Rough figures, taken from calculations and perturbed at random.

Turning to La(0001) [P6₃/mmc] on top of FeP₂(001) [Pnnm] (remark: this method failed a lab check: a barrier's change between two metals on one substrate), the approximate r2SCAN+rVV10 with HSE06 band edges p-SBH amounts to 1.3 eV.
The predicted bulk-to-interface segregation energy ΔE_seg (GaAs bulk reference) for Se in place of As at the interface of In0.25Ga0.75As on GaAs(001) (1.56×10¹⁴ per cm²), using approximate HSE, is about -0.04 eV.
We report the approximate dielectric-dependent hybrid + SOC ΔE_c (second layer relative to the first layer) for the β-(Al₀.₇₅Ga₀.₂₅)₂O₃–β-(Al₀.₃₇₅Ga₀.₆₂₅)₂O₃ heterointerface on β-Al₀.₅Ga₁.₅O₃(2̄01) as about -0.44 eV.
Approximate r²SCAN | As migration by the interstitial mechanism in CaF2 (Fm-3m, fluorite-type, charge -1) | three-dimensional diffusion barrier (upper limit) | 0.79 eV
This section concerns a nearest-neighbor Si_B–Si_B pair in cubic BAs, whose pairing energy for neutral pair from neutral constituents (positive if bound) in approximate HSE is about 0.20 eV.
[approximate r²SCAN] The change in ΔE_v and ΔE_c (GaAs − Ge) for the GaAs/Ge(001) heterojunction with Sn replacing an interfacial Ge atom (0.78×10¹⁴ cm⁻²) is 0.0 eV.
With the approximate HSE functional, the pairing energy for neutral pair from neutral constituents (positive if bound) for a nearest-neighbor Hᵢ–Oᵢ pair in C-type Y₂O₃ works out to 2.9 eV.
The approximate r²SCAN solute-vacancy binding energy (positive = attractive) for diffusion of Rh-site Cu via Rh vacancies in fcc Rh is 0.03 eV.
Approximate r2SCAN+rVV10 with HSE06 band edges puts the ΔE_c (top layer relative to the bottom layer) for WTeSe on Mo0.25W0.75Se2 at about -0.4 eV.
Modelling a nearest-neighbor Zr_Ga–Oᵢ pair in β-Ga₂O₃ with approximate r²SCAN, one finds that the metastable (+1/0) CTL above the VBM is 1.60 eV.
Question: For a nearest-neighbor C_O–C_O pair in alpha-Al₂O₃ (remark: a level of C_O–C_O may be missing), what is the pairing energy for C_O⁻¹ + C_O⁻¹ → (C_O-C_O)⁻² (positive if bound) in approximate PBE0? Answer: 1.12 eV.
According to approximate r²SCAN, the bulk-to-interface segregation energy ΔE_seg (In₀.₂₅Ga₀.₇₅As bulk reference) for interfacial As-site C in the In₀.₂₅Ga₀.₇₅As/GaAs(001) heterostructure (0.78×10¹⁴ cm⁻²) equals about -0.04 eV.
The approximate r²SCAN result for the Gibbs free energy of grain boundary segregation of vanadium dissolved in Ta at 900 K is about -0.3 eV.
For the (+1/−1) CTL above the VBM for a nearest-neighbor Sn_Hf–Hᵢ pair in monoclinic HfO₂, the approximate HSE value is about 3.9 eV.
For the energy change on moving the impurity from the main interface site to the Ga site in the bulk of In₀.₅Ga₀.₅As of Cd incorporated on Ga or In sites at the In₀.₅Ga₀.₅As/InP(001) heterojunction interface (1.43×10¹⁴ cm⁻²), approximate HSE yields -0.07 eV.
